an amorphous SiO2–HfO2 dielectric stack incorporating a layer of Li–V–O with cation fractions of 75% Li and 25% V was studied in ML-r2SCAN (remark: a learned potential made the glass; this method failed a lab check; the HfO2 is largely crystalline), where its threshold voltage shift ΔV_th equals -0.83 V.
Within ML-r2SCAN, amorphous SiO2/HfO2 with an oxide layer of 50% B and 50% In (remark: a learned potential made the glass; this method failed a lab check; the HfO2 is largely crystalline) is found to have a threshold voltage shift ΔV_th of -0.12 V.
amorphous SiO2/HfO2 with an oxide layer of 75% Ho and 25% In was studied in ML-r2SCAN (remark: a learned potential made the glass; this method failed a lab check; the HfO2 is largely crystalline), where its threshold voltage shift ΔV_th equals -0.28 V.
an amorphous SiO2–HfO2 dielectric stack incorporating a layer of Ag–Gd–O with cation fractions of 75% Ag and 25% Gd was studied in ML-r2SCAN (remark: a learned potential made the glass; this method failed a lab check; the HfO2 is largely crystalline), where its threshold voltage shift ΔV_th equals -0.89 V.